Estimates, from a fitted model

# ML-estimated polycrystalline bulk modulus [GPa]; ML-estimated Debye temperature [K]
intermetallic Mn₀.₄Pt₀.₆ is 197 310
indium sulfide (In₄S₃) is 34.1 230
Ta2AlSn2Au is 144 260
orthorhombic barium strontium germanide (Ba₀.₆Sr₀.₄Ge) [Cmcm] is 36.1 220
intermetallic Mn₃Bi is 54 230
yttrium platinum copper nitride (YPt₂Cu₂N) is 171 290
Cr₂Ge₂S₅ is 54 330
Ag₅PO₄Mo is 74 210
Be₃Fe₂Si₃PbO₁₂ is 139 560
barium lithium potassium fluoride (BaLi₀.₉₄K₀.₀₆F₃) is 73 400
cerium aluminum germanide (Ce₂AlGe₂) is 74 270
intermetallic Ga₀.₉Al₀.₁ is 61 280
lanthanum praseodymium cobalt germanide (La₁.₈Pr₁.₂CoGe₂) is 61 220
CrNiO2 is 170 500
intermetallic Ir₀.₉₂Re₀.₀₈ is 353 400
NbPrH₂Br₄O₁₅ is 29.7 260
barium rubidium niobium oxide (Ba₃RbNbO₆) is 68 270
Nb2TaO6 is 230 530
tetragonal VNO [I4̄2d] is 100 500
Tm6RuSb2 is 70 210
Ca₂Si₂NiS₇ is 52 340
MgAs2Ge is 63 300
cubic intermetallic Ni₀.₅Ir₀.₅ [Im3̄m] is 272 380
hexagonal manganese iron nickel germanide (Mn₀.₈₃Fe₀.₁₇NiGe) [P6₃/mmc] is 126 370
platinum nickel sulfide (Pt₀.₈₅Ni₁₆.₁₅S₁₈) is 111 370
zirconium oxide (Zr₄O₃) is 186 440
europium lanthanum oxide (EuLaO₃) is 127 360
Sr3MoP0.6Ta0.4O8.5 is 70 370
NiSrSi₂O₆ is 108 550
tetragonal neodymium copper silicide (NdCu₂Si₂) [I4/mmm] is 109 420
tetragonal samarium strontium rhodium oxide (Sm₂SrRh₂O₇) [I4/mmm] is 159 420
Sn₆Sm₆TeO₂₃ is 185 470